Properties predicted by machine learning for possibly hypothetical materials (not first-principles results):

When Au2CRuY8 (space group P-1) is calculated with ML-r2SCAN, the plasma frequency is 1.69 eV.

We ran ML-r2SCAN on the K2MgS4Ti(001) surface (space group Fddd) and found that its ionization energy is 5.32 eV.

When Bi2Cs3Cu6MgS8 (space group P213) is calculated with ML-r2SCAN+D4, the shear modulus is 11.5 GPa.

We ran ML-r2SCAN+rVV10 with HSE06 band edges on cubic BaSnO3(100) deposited on cubic MgSe2(100) and found that its valence offset (film less substrate) is -1.98 eV.